Calculated results with some random noise added

formula	space group	system	theory	remark	result
zinc-blende ZnS	-	diffusing Ar interstitials carrying total charge 0	approximate r2SCAN	The lowest form's or the saddle's largest moves, in the smaller cell and then in HSE06, add up to over 0.8 Å, so HSE06's value is less sure	rate-limiting migration barrier (in all three dimensions) 0.19 eV
zinc-blende InP	-	+2 state of Mn atom at an interstitial site, unpaired electrons: 5	approximate r2SCAN	-	diffusion barrier (in all three dimensions) 1.27 eV
LaAlO3	R-3c	migration of interstitial H, rhombohedral, charge +1	approximate r2SCAN	-	migration energy (in all three dimensions) 0.28 eV
ordered zinc-blende In0.5Ga0.5As	-	interstitial vanadium diffusion, q = +2, unpaired electrons: 3	approximate DFT-r2SCAN	-	(0 0 1) in-plane migration barrier 0.97 eV
MoS2	-	O_S–V_S complex in the 0 charge state, bulk 2H	approximate HSE06	At the highest saddle the closed shell isn't the lowest electronic state; If the spin changes on the way, to 2 unpaired electrons, the barrier in r2SCAN could be as low as 2.74 eV; If the spin changes on the way, to 2 unpaired electrons, the barrier in HSE06 could be as low as 2.54 eV	migration barrier (within the (0 0 1) plane) 3.39 eV
SiO2	P3221	Zn migration by the interstitial mechanism, α-quartz, charge +2	approximate r2SCAN	-	activation energy for migration (along [0 0 1]) 0.14 eV
Si	-	diffusing Ar interstitials in the 0 charge state, diamond-cubic	approximate HSE06	-	migration barrier (in all three dimensions) 1.16 eV
TaN	P-6m2	As_N–V_N complex, WC-type	approximate r2SCAN	-	hopping barrier for long-range diffusion (within the (0 0 1) plane) 5.92 eV
zinc-blende GaAs	-	Mo interstitial carrying total charge +2, unpaired electrons: 2	approximate r2SCAN	If the spin changes on the way, to 4 unpaired electrons, the barrier in r2SCAN could be as low as 1.17 eV; If the spin changes on the way, to 4 unpaired electrons, the barrier in HSE06 could be as low as 1.20 eV	energy barrier for diffusion (excluding formation) (in all three dimensions) 1.63 eV
LiTaO3	R3c	mobile interstitial Ar with charge 0, rhombohedral	approximate r2SCAN	-	migration barrier (in all three dimensions) 2.26 eV
Sc2O3	Ia-3	N_O + V_O complex with charge +1, bixbyite	approximate r2SCAN	-	migration energy (in all three dimensions) 0.88 eV
Ir	Fm-3m	Mg_Ir bound to a nearest-neighbour Ir vacancy, fcc	approximate r2SCAN	-	activation energy for migration (in all three dimensions) 3.16 eV
GeO2	P42/mnm	Si substituting Ge and migrating via a Ge vacancy in the -4 charge state, rutile	approximate r2SCAN	-	long-range migration barrier (along [0 0 1]) 2.38 eV
TiO2	P42/mnm	Sb on interstitial sites with charge +5, rutile	approximate r2SCAN	r2SCAN's barrier changed by -0.58 eV from the smaller supercell to the larger, so it may not be converged in the cell's size	diffusion barrier (within the (0 0 1) plane) 1.47 eV
Ge	Fd-3m	+2 state of Mn atom at an interstitial site, diamond-cubic, unpaired electrons: 5	approximate HSE06	-	energy barrier for diffusion (excluding formation) (in all three dimensions) 0 eV
GaN	P63mc	mobile interstitial Mo in the +3 charge state, wurtzite, unpaired electrons: 3	approximate HSE06	If the spin changes on the way, to 1 unpaired electrons, the barrier in r2SCAN could be as low as 1.70 eV; If the spin changes on the way, to 1 unpaired electrons, the barrier in HSE06 could be as low as 1.93 eV	migration barrier (within the (0 0 1) plane) 1.59 eV
ZrO2	P21/c	substitutional Nb on the Zr sublattice diffusing with a Zr vacancy in charge state -3, monoclinic	approximate r2SCAN	-	rate-limiting migration barrier (along [0 0 1]) 3.33 eV
rock-salt TiN	-	N-site C with an adjacent N vacancy	approximate r2SCAN	-	activation energy for migration (in all three dimensions) 4.29 eV
CoSi2	Fm-3m	Mo(Co) diffusing via V(Co), fluorite-type	approximate r2SCAN	-	migration barrier (in all three dimensions) 2.73 eV
Ga2O3	-	Sc(Ga) diffusing via V(Ga), q = -3, β-phase	approximate r2SCAN	r2SCAN's barrier changed by -0.47 eV from the smaller supercell to the larger, so it may not be converged in the cell's size	activation energy for migration (along [0 1 0]) 2.09 eV
Si2N2O	-	+1 state of interstitial Cl atoms, orthorhombic	approximate r2SCAN	-	kinetic barrier to long-range diffusion (along [0 0 1]) 1.18 eV
ZnSe	-	Na substituting Zn and migrating via a Zn vacancy in charge state -3, zinc-blende	approximate r2SCAN	The guest and the vacancy have formal charges of one sign, so they may repel, and be kept together only by the definition; In r2SCAN a form with the empty site further from the guest, or the host further rearranged, lies up to 0.2 eV below the lowest compact form; The r2SCAN search in 128 sites also met a path whose top is at only about 1.0 eV	rate-limiting migration barrier (in all three dimensions) 0.5 eV
zinc-blende GaSb	-	Si_i^0	approximate r2SCAN	-	long-range migration barrier (in all three dimensions) 0.51 eV
Y3Al5O12	Ia-3d	C migration by the interstitial mechanism, garnet, charge +4	approximate r2SCAN	-	migration barrier (in all three dimensions) 1.96 eV
SiGe	F-43m	Ru migration by the interstitial mechanism, ordered zinc-blende, charge 0, unpaired electrons: 2	approximate r2SCAN	The search reached its limit of time before it had tried every likely hop, so a lower path is likelier than usual	diffusion barrier (in all three dimensions) 0.88 eV
θ-Al2O3	-	0 state of the interstitial Ar atom	approximate r2SCAN	-	kinetic barrier to long-range diffusion (along [0 1 0]) 0.62 eV
MgO	Fm-3m	O-site Cl with an adjacent O vacancy, q = +1, rock-salt	approximate HSE06	At the highest saddle the closed shell isn't the lowest electronic state	activation energy for migration (in all three dimensions) 4.45 eV
SiC	F-43m	Sn migration by the vacancy mechanism, 3C, on Si's site, paired with a vacancy of Si, charge +1, unpaired electrons: 1	approximate HSE06	-	energy barrier for diffusion (excluding formation) (in all three dimensions) 8.2 eV
ZnTe	F-43m	Ti migration by the interstitial mechanism, zinc-blende, charge +1, unpaired electrons: 3	approximate r2SCAN	-	migration barrier (in all three dimensions) 1.18 eV
CaF2	Fm-3m	substitutional Na on the Ca sublattice diffusing with a Ca vacancy in the -3 charge state, fluorite-type	approximate r2SCAN	The guest and the vacancy have formal charges of one sign, so they may repel, and be kept together only by the definition	migration enthalpy (in all three dimensions) 2.09 eV
monoclinic HfO2	-	mobile interstitial Au carrying total charge -1	approximate r2SCAN	The r2SCAN search in 96 sites also met a path whose top is at only about 1.6 eV	rate-limiting migration barrier (within the (1 0 0) plane) 2.67 eV
rock-salt TaC	-	In substituting Ta and migrating via a Ta vacancy	approximate r2SCAN	-	rate-limiting migration barrier (in all three dimensions) 5.16 eV